Surrogate-model predictions

1. 2H-MoS2 [P63/mmc], Hf_Mo-N_S complex: estimated HSE06 binding energy of the neutral pair 0.48 eV
2. cubic diamond (C), nearest-neighbor pair of an extra, interstitial N atom and a Sn_C substitution: estimated HSE06 binding energy (positive if they attract) (between neutral defects) 0.49 eV
3. ZnTe [F-43m], carbon migration by the vacancy mechanism, zinc-blende, on Te's site, paired with a vacancy of Te, charge 0: ML-predicted r2SCAN migration barrier 1.82 eV
4. α-Al2O3, one Ga atom in place of a host Al atom directly beside the N_O substitutional defect: ML-HSE06 (remark: shallow levels aren't counted) location of ε(+3/+1) above the valence band edge 1.05 eV
5. SiGe, ordered as zinc blende (the real alloy is random), complex of substitutional As on the Ge sublattice and substitutional Sn on the Ge sublattice: surrogate HSE06 binding energy (attraction positive) for As_Ge(+1) + Sn_Ge(0) → As_Ge–Sn_Ge(+1) 0.02 eV
6. fluorite CaF2, Ge on Ca's site next to Se on F's site: ML-HSE06 charge-conserving binding energy for Ge_Ca(+2) + Se_F(+2) → Ge_Ca–Se_F(+4) -0.07 eV
7. wurtzite GaN [P63mc], first-neighbour pair formed by Ni at an interstitial site and Y on the Ga sublattice: surrogate HSE06 (remark: shallow levels aren't counted) depth of the +1/0 level below the CBM 1.33 eV
8. bixbyite Sc2O3, nearest-neighbor pair of interstitial copper and beryllium on the scandium site: surrogate HSE06 binding energy of the +1 complex 1.73 eV
9. 3C-SiC, nearest-neighbor pair of interstitial copper and substitutional selenium on the carbon sublattice: ML-estimated HSE06 defect-pair binding energy for Se_C(+2) + Cu_i(-1) → Se_C–Cu_i(+1) 1.26 eV
10. MgO, +1 state of the interstitial Mn atom, rock-salt: surrogate r2SCAN migration barrier 0.39 eV
11. ZrSiO4 [I41/amd], nearest-neighbor pair of nitrogen in place of one oxygen atom and substitutional indium on the silicon sublattice: ML-estimated HSE06 (remark: shallow levels aren't counted) thermodynamic charge transition level (+4/+3) from the valence band 1.31 eV
12. bulk hexagonal BN, Nb in interstitial configuration, q = +1: surrogate r2SCAN energy barrier for diffusion (excluding formation) 0.35 eV
13. zinc-blende ZnSe, complex of an interstitial O atom and substitutional O on the Se site at nearest-neighbour separation: ML-HSE06 complex binding energy for total charge +1 0.53 eV
14. zinc-blende InP, Cu_In substitution next to Ga replacing a P atom: estimated HSE06 (remark: shallow levels aren't counted) position of the 0/-1 level above the VBM 0.79 eV
15. monoclinic HfO2 [P21/c], Mg_Hf-Fe_i complex: ML-estimated HSE06 (remark: shallow levels aren't counted) ε(+3/+2) above the valence band maximum 0.04 eV
16. rhombohedral perovskite LaAlO3, nearest-neighbor pair of a V_O vacancy and substitutional tungsten on the aluminum sublattice: estimated HSE06 binding energy with pair and constituents neutral 1.15 eV
17. SnO2 [P42/mnm], migration of interstitial silicon, rutile, charge +2: ML-predicted r2SCAN migration energy 1.09 eV
18. diamond cubic Si [Fd-3m], C on Si's site next to vanadium (V, which isn't a vacancy) on Si's site: ML-estimated hybrid DFT (HSE06) pair binding energy (energy cost of separating the pair) for C_Si× + vanadium_Si′ ⇌ (C_Si-vanadium_Si)′ 0.63 eV
19. β-Ga2O3, one Se atom in place of a host O atom next to interstitial C: ML-estimated HSE06 defect-pair binding energy for Se_O(0) + C_i(+1) → Se_O–C_i(+1) -0.06 eV
20. zinc-blende AlAs, single Te atom replacing As directly beside interstitial Fe: ML-predicted HSE06 neutral complex dissociation energy 0.11 eV
21. TiC [Fm-3m], Zr on the Ti site paired with a Ti vacancy, rock-salt: ML-predicted r2SCAN energy barrier for diffusion (excluding formation) 5.28 eV
22. wurtzite AlN [P63mc], nearest-neighbor pair of substitutional W on the Al sublattice and S substituting for N: surrogate HSE06 binding energy for all-neutral constituents 1.89 eV
23. cubic Y2O3, Ga-on-Y substitution with one K atom in place of a host Y atom as its nearest neighbour: ML-HSE06 E_B (neutral) 1.26 eV
24. CuAu-I ordered InGaAs2 [P-4m2], Ca_In substitution next to a Hf atom occupying an In site, an ordered alloy: ML-predicted HSE06 binding energy for all-neutral constituents 0.91 eV
25. zinc-blende GaAs, nearest-neighbour configuration of F substituting for As and one Ag atom in place of a host Ga atom: ML-HSE06 binding energy of the pair in charge state -2 1.1 eV
26. Y3Al5O12, Te atom at an interstitial site, q = +6, garnet: ML-predicted HSE06 migration barrier 2.43 eV
27. wurtzite ZnO, one Li atom in an interstitial position and Ta on the Zn sublattice on neighbouring sites: estimated HSE06 (remark: shallow levels aren't counted) CBM-referenced depth of ε(+3/+2) 0.81 eV
28. bixbyite In2O3, Cl at an interstitial site paired with substitutional W on the In site at nearest-neighbour distance: surrogate HSE06 binding energy with pair and constituents neutral -0.29 eV
29. cuprite Cu2O, B_Cu-Cl_O pair: surrogate HSE06 binding energy associated with B_Cu(0) + Cl_O(+1) → B_Cu–Cl_O(+1) 1.21 eV
30. CoSi2 [Fm-3m], B_Co-V_Co pair, fluorite-type: ML-r2SCAN migration barrier 2.44 eV
31. monoclinic ZrO2, As_O-Ti_Zr pair: surrogate HSE06 (remark: shallow levels aren't counted) ε(+7/+5) above the valence band maximum 0.85 eV
32. GeO2, N_O with a neighbouring V_O [+3], α-quartz: ML-predicted r2SCAN migration barrier 2.43 eV